Estimates from a network trained on simulations for real and hypothetical materials

[ML-HSE06+SOC] Si1−xGex (x = 0.46875)/Si0.46875Ge0.5Sn0.03125 heterostructure grown on InP(001) (remark: this method failed a lab check): valence band step from Si0.46875Ge0.5Sn0.03125 to Si0.53125Ge0.46875 = -0.04 eV
[ML-HSE06+SOC] InxGa1−xAs (x = 0.625)/GaP1−xSbx (x = 0.5625) heterostructure grown on GaAs(110) (remark: this method failed a lab check): valence band step from GaP0.4375Sb0.5625 to In0.625Ga0.375As = -0.23 eV
[ML-HSE06+SOC] InAs1−xSbx (x = 0.0625)/Al0.75Ga0.25As0.1875Sb0.8125 heterostructure grown on GaSb(001) (remark: this method failed a lab check): valence band step from Al0.75Ga0.25As0.1875Sb0.8125 to InAs0.9375Sb0.0625 = -0.15 eV
[ML-HSE06+SOC] InxGa1−xP (x = 0.3125)/Al0.625Ga0.375As0.5625P0.4375 heterostructure grown on Ge(110) (remark: this method failed a lab check): valence band step from Al0.625Ga0.375As0.5625P0.4375 to In0.3125Ga0.6875P = 0.06 eV
[ML-HSE06+SOC] Si0.71875Ge0.28125/Si on GaAs(001) (remark: this method failed a lab check): valence band step from Si to Si0.71875Ge0.28125 = 0.15 eV
[ML-HSE06+SOC] In0.125Ga0.875Sb/In0.75Ga0.25As0.75Sb0.25 on InP(001) (remark: this method failed a lab check): valence band step from In0.75Ga0.25As0.75Sb0.25 to In0.125Ga0.875Sb = 0.50 eV
[ML-HSE06+SOC] Al0.1875Ga0.8125As0.4375P0.5625/InxAl1−xP (x = 0.625) heterostructure grown on GaAs(110) (remark: this method failed a lab check): valence band step from In0.625Al0.375P to Al0.1875Ga0.8125As0.4375P0.5625 = 0.29 eV
[ML-HSE06+SOC] InxGa1−xP (x = 0.5)/MgS heterostructure grown on Zn0.8125Cd0.1875Se(001) (remark: this method failed a lab check): valence band step from MgS to In0.5Ga0.5P = 2.06 eV
[ML-HSE06+SOC] InAs/CdS0.125Se0.875 on InAs(001) (remark: this method failed a lab check): valence band step from CdS0.125Se0.875 to InAs = 0.80 eV
[ML-HSE06+SOC] Al0.25Ga0.75As0.6875P0.3125/InP on GaAs(001) (remark: this method failed a lab check): valence band step from InP to Al0.25Ga0.75As0.6875P0.3125 = 0.07 eV
[ML-HSE06+SOC] In0.25Al0.75N/Al0.0625Ga0.9375N on GaN(0001) (remark: this method failed a lab check): valence band step from Al0.0625Ga0.9375N to In0.25Al0.75N = -0.11 eV
[ML-HSE06+SOC] CdS1−xTex (x = 0.25)/Sn heterostructure grown on Si0.5Ge0.5(001) (remark: this method failed a lab check): valence band step from Sn to CdS0.75Te0.25 = -1.14 eV
[ML-HSE06+SOC] Ge/Al0.9375Ga0.0625As0.3125Sb0.6875 heterostructure grown on GaAs(110) (remark: this method failed a lab check): valence band step from Al0.9375Ga0.0625As0.3125Sb0.6875 to Ge = 0.18 eV
[ML-HSE06+SOC] GaSb/In0.8125Al0.1875As0.5Sb0.5 on InP(001) (remark: this method failed a lab check): valence band step from In0.8125Al0.1875As0.5Sb0.5 to GaSb = 0.29 eV
[ML-HSE06+SOC] In0.8125Al0.125Ga0.0625As/In0.75Al0.25As0.125P0.875 heterostructure grown on InSb(001) (remark: this method failed a lab check): valence band step from In0.75Al0.25As0.125P0.875 to In0.8125Al0.125Ga0.0625As = 0.18 eV
[ML-HSE06+SOC] AlxGa1−xP (x = 0.375)/GaP heterostructure grown on GaAs(001) (remark: this method failed a lab check): valence band step from GaP to Al0.375Ga0.625P = -0.23 eV
[ML-HSE06+SOC] In0.5625Ga0.4375As0.375P0.625/AlSb heterostructure grown on InP(001) (remark: this method failed a lab check): valence band step from AlSb to In0.5625Ga0.4375As0.375P0.625 = -0.60 eV
[ML-HSE06+SOC] Si0.8125Ge0.15625Sn0.03125/MgSe heterostructure grown on Si(001) (remark: this method failed a lab check): valence band step from MgSe to Si0.8125Ge0.15625Sn0.03125 = 1.66 eV
[ML-HSE06+SOC] In0.5625Ga0.4375As/In0.125Ga0.875As0.125Sb0.875 on InAs0.9375Sb0.0625(110) (remark: this method failed a lab check): valence band step from In0.125Ga0.875As0.125Sb0.875 to In0.5625Ga0.4375As = -0.44 eV
[ML-HSE06+SOC] Si1−xGex (x = 0.875)/AlAs1−xPx (x = 0.625) heterostructure grown on InP(001) (remark: this method failed a lab check): valence band step from AlAs0.375P0.625 to Si0.125Ge0.875 = 1.18 eV
[ML-HSE06+SOC] Al0.3125Ga0.6875As0.875Sb0.125/In0.1875Al0.5Ga0.3125As heterostructure grown on GaAs(001) (remark: this method failed a lab check): valence band step from In0.1875Al0.5Ga0.3125As to Al0.3125Ga0.6875As0.875Sb0.125 = 0.27 eV
[ML-HSE06+SOC] AlAs1−xSbx (x = 0.875)/Hg0.375Cd0.625S0.375Se0.625 heterostructure grown on In0.81Al0.19As(001) (remark: this method failed a lab check): valence band step from Hg0.375Cd0.625S0.375Se0.625 to AlAs0.125Sb0.875 = 0.92 eV
[ML-HSE06+SOC] In0.25Ga0.75As0.6875Sb0.3125/In0.9375Ga0.0625P on GaAs(001) (remark: this method failed a lab check): valence band step from In0.9375Ga0.0625P to In0.25Ga0.75As0.6875Sb0.3125 = 0.89 eV
[ML-HSE06+SOC] InxGa1−xAs (x = 0.0625)/InxGa1−xAs (x = 0.125) heterostructure grown on Ge(110) (remark: this method failed a lab check): valence band step from In0.125Ga0.875As to In0.0625Ga0.9375As = -0.04 eV